1. tetragonal LaPt<sub>4</sub>Zr<sub>8</sub> [I4/mmm]: ML-DFT-r2SCAN modulus of elasticity in shear 43.6 GPa
2. monoclinic TiNb<sub>2</sub>C<sub>2</sub> [C2/m]: ML-DFT-r2SCAN modulus of elasticity in shear 119 GPa
3. trigonal Te<sub>2</sub>MoW<sub>3</sub>S<sub>9</sub>O<sub>3</sub> [P-3m1]: ML-r2SCAN+rVV10 modulus of elasticity in shear 26.6 GPa
4. tetragonal Ba<sub>4</sub>NiSe<sub>3</sub> [I4/mmm]: ML-r2SCAN+rVV10 modulus of elasticity in shear 21.5 GPa
5. LiZrGa [P4/nmm]: ML-DFT-r2SCAN modulus of elasticity in shear 36.5 GPa
6. orthorhombic Cs<sub>2</sub>Ni<sub>3</sub>Te<sub>4</sub> [Ibam]: ML-r2SCAN+rVV10 modulus of elasticity in shear 13.3 GPa
7. cubic Rh<sub>3</sub>PdAl<sub>4</sub> [Im-3m]: ML-DFT-r2SCAN modulus of elasticity in shear 75 GPa
8. rhombohedral Co<sub>4</sub>InGe<sub>3</sub> [R3]: ML-DFT-r2SCAN modulus of elasticity in shear 73 GPa